Estimated by a model fitted to DFT

rhombohedral Sb(0001)/cubic InAs(110) interface by surrogate r²SCAN+rVV10 (remark: this method failed a lab check: work of separation) -> work of interfacial separation 0.28 J/m^2
P4/nmm SrHCl(001) on P-4m2 InGaAs2(100) [zincblende (110)] by surrogate r²SCAN+rVV10 -> work of interfacial separation 0.34 J/m^2
NaCl-type PaAs(100)/tetragonal TiH2(101) interface by surrogate r²SCAN+rVV10 -> work of interfacial separation 1.42 J/m^2
Co(0001)/Li2SiO3(100) (lithium metasilicate type) interface by surrogate r²SCAN+rVV10 (remark: this method failed a lab check: a work of adhesion's change between two substrates) -> work of separation (WoS) 0.55 J/m^2
cubic ZnTe(100)/sulvanite-type Cu3TaTe4(100) interface by surrogate r²SCAN+rVV10 -> work of interfacial separation 0.75 J/m^2
tetragonal TaAs(101)/H-phase Ti2AlN(0001) interface by surrogate r²SCAN+rVV10 -> work of interfacial separation 4.11 J/m^2
hexagonal NbB2(0001)/monoclinic Nb6C5(11-1) interface by surrogate r²SCAN+rVV10 -> work of interfacial separation 4.23 J/m^2
Ce(111)/WO2(100) (tugarinovite type) interface by surrogate r²SCAN+rVV10 (remark: this method has passed no lab check, and failed one on pairs that react) -> work of separation (WoS) 2.62 J/m^2